Machine-learning estimates, not calculations

* alpha-quartz SiO2 in P3221, B on Si's site next to Li on Si's site: ML-estimated HSE06 binding energy (positive if they attract) (B_Si(-1) + Li_Si(-1) → B_Si–Li_Si(-2)) 0.43 eV
* zinc-blende InP in F-43m, interstitial H next to interstitial vanadium (V, which isn't a vacancy): estimated HSE06 binding energy (positive if they attract) (H_i(+1) + vanadium_i(0) → H_i–vanadium_i(+1)) 0.98 eV
* anatase TiO2 in I41/amd, Ca on Ti's site next to Zr on Ti's site: estimated HSE06 binding energy (positive if they attract) (Ca_Ti(-2) + Zr_Ti(0) → Ca_Ti–Zr_Ti(-2)) -0.07 eV
* alpha-CaF₂, Se on the F site neighboring N at an interstitial site: estimated HSE06 binding energy (positive if they attract) (Se_F(+1) + N_i(+1) → Se_F–N_i(+2)) 1.48 eV
* α-BeO, Zr on the Be site neighboring N at an interstitial site: surrogate HSE06 binding energy (positive if they attract) (Fermi level at mid-gap) 3.03 eV
* θ-Al₂O₃ in C2/m, no. 12, Ni on the Al site neighboring N at an interstitial site: ML-predicted HSE06 binding energy (positive if they attract) (Fermi level at mid-gap) 0.28 eV
* MgO in Fm-3m, Al on Mg's site next to C on Mg's site: ML-predicted HSE06 binding energy (positive if they attract) (Al_Mg(+1) + C_Mg(-3) + e⁻ → Al_Mg–C_Mg(-3)) 2.51 eV
* monoclinic HfO₂, N on the O site neighboring vanadium at an interstitial site: ML-predicted HSE06 binding energy (positive if they attract) (Fermi level at the host's own trapped hole's level) -2.42 eV